Machine-learning estimates, not calculations

ML-r²SCAN+rVV10 predicts that Mg2Sn(111) [Fm-3m] with a CaAgP(10-10) [P-62m] overlayer has a work of separation of 1.35 J/m².
ML-r²SCAN+rVV10 gives P4/mmm TiAl(110) on Cmcm BaZnOS(010) (remark: this method failed a lab check: work of separation) a work of separation of 0.94 J/m².
ML-r²SCAN+rVV10 gives Cmce BaSiN2(010) on Fm-3m HgF2(110) a work of separation of 1.31 J/m².
ML-r²SCAN+rVV10 predicts that ZrO2(001) [P4_2/nmc] with a Cu6Sn5(001) [C2/c] overlayer (remark: this method failed a lab check: work of separation) has a work of separation of 0.79 J/m².
ML-r²SCAN+rVV10 gives Fm-3m Pt(111) on Fm-3m Co2MnSi(110) a work of separation of 4.61 J/m².
ML-r²SCAN+rVV10 predicts that Sc(0001) in contact with Mo2C(101) (ζ-Fe2N structure) (remark: this method has passed no lab check, and failed one on pairs that react) has a work of separation of 4.28 J/m².
ML-r²SCAN+rVV10 predicts that Fm-3m Rh(111) on I4/mmm BaO2(001) (remark: this method failed a lab check: work of separation) has a work of separation of 0.95 J/m².
ML-r²SCAN+rVV10 gives ScRh3(100) [Pm-3m] with a SrPd2(100) [Fd-3m] overlayer a work of separation of 3.21 J/m².
ML-r²SCAN+rVV10 predicts that Nb3S4(10-10) [P6_3/m] with a NdCd(110) [Pm-3m] overlayer has a work of separation of 1.91 J/m².
ML-r²SCAN+rVV10 predicts that HfMo2(110) [Fd-3m] with a TaSb2(20-1) [C2/m] overlayer has a work of separation of 3.06 J/m².
ML-r²SCAN+rVV10 gives Pm-3m TbZn(100) on P-421c Pd4Se(001) a work of separation of 4.31 J/m².
ML-r²SCAN+rVV10 predicts that I4/mcm CoSn2(100) on P3121 IrGe4(0001) has a work of separation of 1.94 J/m².